crystal, symmetry, functional, energy distance from the lowest conduction band to the next [eV]
Cs2CaTlHgBr7, "C2/m, No. 12", ML-r2SCAN+rVV10, 1.76
Tl4CdI6, "P4/mnc, No. 128", ML-r2SCAN+rVV10, 0.33
RbAuO2, "P-1, No. 2", ML-r2SCAN+rVV10, 0.81
SmPSe4, "I41/acd, No. 142", ML-DFT-r2SCAN, 0.01
GaB26As27, "C2, No. 5", ML-DFT-r2SCAN, 0.12
Sr2NdNbO6, "C2/m, No. 12", ML-DFT-r2SCAN, 0.25
BaZrCuPdO6, "P21/c, No. 14", ML-DFT-r2SCAN, 0.01
Fr4PbCl6, "R-3c, No. 167", ML-r2SCAN+rVV10, 0.09
tristrontium dinitride, "R-3c, No. 167", ML-DFT-r2SCAN, 2.19
Na2Ga2Fe3Ag3S10, R3c, ML-DFT-r2SCAN, 0.02
ZnIn14CoI12Br12, "R-3, No. 148", ML-r2SCAN+rVV10, 0.26
Li2HfS3, "C2/m, No. 12", ML-DFT-r2SCAN, 0.43
C7H12AgBrN2O7Cr, "P-1, No. 2", ML-r2SCAN+rVV10, 0.05
Ca3Ce2ThN6, "C2/m, No. 12", ML-DFT-r2SCAN, 0.05
BaBiO(AsO4), C2/m, ML-DFT-r2SCAN, 0.72
Li4I3Br, P21212, ML-r2SCAN+rVV10, 0.43